Approximate values from a learned model for real and hypothetical materials (not first-principles results):

We ran ML-r²SCAN+rVV10 on glassy (Al<sub>2</sub>O<sub>3</sub>)<sub>0.65</sub>(P<sub>2</sub>O<sub>5</sub>)<sub>0.29</sub>(B<sub>2</sub>O<sub>3</sub>)<sub>0.06</sub> (remark: a learned potential made the glass) and found that its volumetric mass density is 2.8 g/cm3. We ran ML-r2SCAN on a-Co<sub>43</sub>Ti<sub>40</sub>Sc<sub>17</sub> (remark: a learned potential made the glass) and found that its volumetric mass density is 5.8 g/cm3. When glassy (SrO)<sub>0.454</sub>(B<sub>2</sub>O<sub>3</sub>)<sub>0.227</sub>(ZrO<sub>2</sub>)<sub>0.319</sub> is calculated with ML-r²SCAN+rVV10 (remark: a learned potential made the glass), the volumetric mass density is 4.1 g/cm3. We ran ML-r²SCAN+rVV10 on glassy (SiO<sub>2</sub>)<sub>0.826</sub>(P<sub>2</sub>O<sub>5</sub>)<sub>0.087</sub>(MgO)<sub>0.087</sub> (remark: a learned potential made the glass) and found that its volumetric mass density is 2.3 g/cm3. When amorphous Ge27Te15S58 is calculated with ML-r²SCAN+rVV10 (remark: a learned potential made the glass), the volumetric mass density is 3.2 g/cm3. When glassy (Bi<sub>2</sub>O<sub>3</sub>)<sub>0.66</sub>(La<sub>2</sub>O<sub>3</sub>)<sub>0.34</sub> is calculated with ML-r²SCAN+rVV10 (remark: a learned potential made the glass), the volumetric mass density is 7.4 g/cm3. When glassy Hf<sub>0.72</sub>Al<sub>0.2</sub>La<sub>0.08</sub>O<sub>1.029</sub>N<sub>0.554</sub> is calculated with ML-r²SCAN+rVV10 (remark: a learned potential made the glass), the volumetric mass density is 8.5 g/cm3. We ran ML-r²SCAN+rVV10 on glassy B<sub>0.53</sub>Si<sub>0.47</sub>O<sub>0.904</sub>N<sub>0.554</sub> (remark: a learned potential made the glass) and found that its volumetric mass density is 2.2 g/cm3. When glassy (TeO<sub>2</sub>)<sub>0.601</sub>(Ga<sub>2</sub>O<sub>3</sub>)<sub>0.14</sub>(La<sub>2</sub>O<sub>3</sub>)<sub>0.133</sub>(Al<sub>2</sub>O<sub>3</sub>)<sub>0.126</sub> is calculated with ML-r²SCAN+rVV10 (remark: a learned potential made the glass), the volumetric mass density is 5.3 g/cm3. When glassy Ge<sub>30</sub>As<sub>23</sub>Te<sub>18</sub>Se<sub>29</sub> is calculated with ML-r²SCAN+rVV10 (remark: a learned potential made the glass), the volumetric mass density is 4.8 g/cm3. When amorphous Zr53Ga23Si16Bi8 oxide is calculated with ML-r²SCAN+rVV10 (remark: a learned potential made the glass), the volumetric mass density is 5.2 g/cm3. When glassy (Al<sub>2</sub>O<sub>3</sub>)<sub>0.342</sub>(ZrO<sub>2</sub>)<sub>0.497</sub>(MgO)<sub>0.161</sub> is calculated with ML-r²SCAN+rVV10 (remark: a learned potential made the glass), the volumetric mass density is 4.2 g/cm3. We ran ML-r²SCAN+rVV10 on a-Fe<sub>87</sub>Ni<sub>13</sub> (remark: a learned potential made the glass) and found that its volumetric mass density is 7.7 g/cm3. When a-Fe<sub>51</sub>Zr<sub>10</sub>Mo<sub>6</sub>B<sub>33</sub> is calculated with ML-r2SCAN (remark: a learned potential made the glass), the volumetric mass density is 7.1 g/cm3. When amorphous As57Sb21Se22 is calculated with ML-r²SCAN+rVV10 (remark: a learned potential made the glass), the volumetric mass density is 5.1 g/cm3. We ran ML-r²SCAN+rVV10 on amorphous Ta66W18Hf16 oxide (remark: a learned potential made the glass) and found that its volumetric mass density is 7.2 g/cm3.